Output of a DFT surrogate for known or invented materials (not first-principles results)

According to ML-r2SCAN, SiO2-HfO2-MgO glass (25 mol% HfO2 and 5 mol% MgO, balance SiO2) (remark: a learned potential made the glass) has a static dielectric constant of 6.29. At the ML-r2SCAN level, B2O3-Al2O3-SiO2-Y2O3 glass (26.1 mol% SiO2, 19.1 mol% Al2O3 and 11.3 mol% Y2O3, balance B2O3) (remark: a learned potential made the glass) shows a static dielectric constant of 6.31. According to ML-r2SCAN, B2O3-Al2O3-GeO2 glass (33.3 mol% Al2O3 and 29.1 mol% GeO2, balance B2O3) (remark: a learned potential made the glass) has a static dielectric constant of 5.86. According to ML-r2SCAN, amorphous Si80Ti8B8Al4 oxide (remark: a learned potential made the glass) has a static dielectric constant of 4.19. At the ML-r2SCAN level, HfO2-Y2O3-P2O5 glass (20.5 mol% Y2O3 and 16.4 mol% P2O5, balance HfO2) (remark: a learned potential made the glass) shows a static dielectric constant of 14.0. According to ML-r2SCAN, Ga29Si26S24Se21 glass (remark: a learned potential made the glass) has a static dielectric constant of 12.0. According to ML-r2SCAN, ZrO2-Ta2O5-HfO2 glass (32.5 mol% HfO2 and 20.5 mol% Ta2O5, balance ZrO2) (remark: a learned potential made the glass) has a static dielectric constant of 20.7. According to ML-r2SCAN, Te37Sn32In23Ge8 glass (remark: a learned potential made the glass) has a static dielectric constant of 35.7. According to ML-r2SCAN, Se53S21Ge18As8 glass (remark: a learned potential made the glass) has a static dielectric constant of 7.40. According to ML-r2SCAN, HfO2-Al2O3-ZrO2-TiO2 glass (29.2 mol% ZrO2, 17 mol% Al2O3 and 7 mol% TiO2, balance HfO2) (remark: a learned potential made the glass) has a static dielectric constant of 17.8. According to ML-r2SCAN, Ga2O3-doped P2O5 glass (16 mol% Ga2O3) (remark: a learned potential made the glass) has a static dielectric constant of 5.12. At the ML-r2SCAN level, amorphous Si85Ta15 oxynitride with 79% N (remark: a learned potential made the glass) shows a static dielectric constant of 9.7. According to ML-r2SCAN, As43Se43Ge14 glass (remark: a learned potential made the glass) has a static dielectric constant of 11.3. According to ML-r2SCAN, amorphous Y50Se50 oxynitride with 27% N (remark: a learned potential made the glass) has a static dielectric constant of 15.3. At the ML-r2SCAN level, Ge52Se19S18As11 glass (remark: a learned potential made the glass) shows a static dielectric constant of 19.6. According to ML-r2SCAN, SiO2-SrO-P2O5 glass (31.4 mol% SrO and 4.7 mol% P2O5, balance SiO2) (remark: a learned potential made the glass) has a static dielectric constant of 6.81.